Properties predicted by machine learning for real and hypothetical materials (not calculations).

With ML-DFT-r2SCAN, we obtain for RbPbF3 (R3c) (remark: without LO-TO splitting) a top optical phonon of 376 cm-1.
With ML-r2SCANh, we obtain for monoclinic As4 Fe2 Hg12 O21 (C2) (remark: without LO-TO splitting) a top optical phonon of 848 cm-1.
Calculations on triclinic Nb1 Pt2 S6 (P-1) with ML-r2SCAN+rVV10 (remark: without LO-TO splitting) yield a top optical phonon of 418 cm-1.
Calculations on rhombohedral As8 Hg3 Mg1 Si2 Sn2 (R-3m) with ML-r2SCAN+rVV10 (remark: without LO-TO splitting) yield a top optical phonon of 410 cm-1.
With ML-DFT-r2SCAN, we obtain for orthorhombic Be2 F10 Na2 Pt1 (Pnma) (remark: without LO-TO splitting) a top optical phonon of 911 cm-1.
Calculations on Cs2AlGaSi3Se5O5 (P-1) with ML-DFT-r2SCAN (remark: without LO-TO splitting) yield a top optical phonon of 1103 cm-1.
With ML-DFT-r2SCAN, we obtain for cubic At1 Hf1 Na1 Pd1 Ti1 (F-43m) (remark: without LO-TO splitting) a top optical phonon of 232 cm-1.
With ML-HSEsol, we obtain for cubic S6 Sc1 Tm3 (Ia-3) (remark: without LO-TO splitting) a top optical phonon of 354 cm-1.